Estimates from a network trained on simulations (not first-principles results)

CaLa8Ga7O24(021) slab [P-1]
functional: ML-DFT (r2SCAN)
E_vac − E_F: 6.16 eV

amorphous Cu58Y42
functional: ML-DFT (r2SCAN)
remark: a learned potential made the glass
formation energy per atom (E_form): -0.15 eV/atom

In0.375Ga0.625As0.8125Sb0.1875–In0.375Al0.625P0.9375Sb0.0625 heterointerface on a (110) Ge substrate
functional: ML-HSE06 + spin-orbit coupling
remark: this method failed a lab check
CBM of the second layer relative to the first layer: 0.30 eV

β′-NbRu (101)/tetragonal BaSrTi2O6 (100) [perovskite (110)]
functional: ML-r2SCAN+rVV10
remark: this method failed a lab check
work per unit area to separate the interface into two free surfaces: 2.28 J/m^2